Formula, Space group, System, Theory, Remark, Result
Cr5RhS4, I4/mmm, -, ML-r2SCAN+rVV10, -, Drude plasma frequency 2.71 eV
AuCrSe2, R-3m, 300 K, ML-r2SCAN+rVV10, -, lattice contribution to thermal conductivity in the isotopically pure limit 13.6 W m-1 K-1
CoAs3, Im-3, C on As's site, ML-DFT-HSE06, further charges may be stable, (0/−) CTL above the VBM 0.02 eV
BiRuO3 in bilayer form, -, -, ML-r2SCAN+rVV10, this method failed a lab check, separation work 0.491 J/m^2
a-AsSbTeSe (atomic ratio As:Sb:Te:Se = 23:8:59:10), -, -, an ML model of a learned potential, -, volumetric mass density 5.51 g cm⁻³
Si5O4N4, Pmn2_1, "O_i, at the allowed chemical potentials that minimize its formation energy", ML-r2SCAN+rVV10 with HSE06 band edges, further charges may be stable, defect formation enthalpy with the Fermi energy at midgap 4.09 eV
K4H14Na2O9S4, Pc, -, ML-r2SCAN+rVV10, -, estimated energy gap 3.57 eV
InAl14SnO24, P-62m, -, ML-r2SCANh, -, formation energy from the elements -3.10 eV/atom
Pt(111)–single-layer phosphorene interface, -, -, ML-r2SCAN+rVV10, -, unrelaxed separation energy per unit area 2.96 J/m^2
AcAgNiF6, C2, -, ML-r2SCAN+U, without LO-TO splitting, highest-frequency Γ mode without LO–TO splitting 447 cm^-1
Rb3TaO4, I-42m, -, ML-DFT-HSE06, -, estimated energy gap 4.73 eV
GdPd3As2, C2/m, -, ML-DFT-r2SCAN, -, modulus of rigidity 39.1 GPa
"NbRh contact to Si(111), with segregated Er", -, -, ML-r2SCAN with HSE06 band edges, this method failed a lab check; 4f levels left out, n-type Schottky barrier height 0.41 eV
V4Mo4Ni, Fmmm, -, ML-DFT-r2SCAN, -, formation energy from the elements -0.07 eV/atom
MgZrNiZn, F-43m, -, ML-DFT-r2SCAN, -, mean linear CTE at 300 K 13.0 10⁻⁶/K
a-GeAsSe (atomic ratio Ge:As:Se = 19:52:29), -, -, ML-DFT-r2SCAN, a learned potential made the glass, zero-frequency dielectric constant 13.6
LiSi3BO8, P1, -, ML-r2SCAN+U, -, static dielectric constant ε0 5.04
In0.5625Al0.125Ga0.3125As–In0.375Al0.625As0.25Sb0.75 heterointerface (substrate: InAs(001)), -, -, ML-HSE06 with spin–orbit coupling, this method failed a lab check, conduction band step from In0.5625Al0.125Ga0.3125As to In0.375Al0.625As0.25Sb0.75 1.05 eV
Ge–Si1−xGex (x = 0.4375) heterointerface (substrate: Si(001)), -, -, ML-HSE06 with spin–orbit coupling, this method failed a lab check, conduction band step from Ge to Si0.5625Ge0.4375 -0.25 eV
a-Ba16.6Al16.2Hf8.7O58.4, -, -, ML-r2SCAN+rVV10, a learned potential made the glass, volumetric mass density 5.35 g cm⁻³
Pm-3m ZrRu(110) on a Pm-3m SrHg(111) substrate, -, -, ML-r2SCAN+rVV10, this method failed a lab check, interface separation energy 2.11 J/m^2
C8H12NiCl8O4, P21/c, -, ML-r2SCAN+rVV10, -, modulus of rigidity 6.9 GPa
half-Heusler DyPtSb, -, Si_Sb, ML-DFT-HSE06, further charges may be stable; 4f levels left out, (+/0) CTL above the VBM 0.01 eV
AuMgGa, C2/m, (010) face, ML-DFT-r2SCAN, -, work function Φ 4.24 eV